Output of a DFT surrogate for real and hypothetical materials (not simulated directly).

We ran ML-r2SCAN on Rb4GeSiS6 (space group Fddd) and found that its bandgap (r2SCAN, SOC not included) is 2.9 eV.